# Predictions of a model fitted to DFT for possibly hypothetical materials (not first-principles results)

compound & space group & method & interband ε2 (0.5 eV) \\
\hline
Al2 Ca1 Ni1 Pd1 & P4/nmm & ML-r2SCAN & 97 \\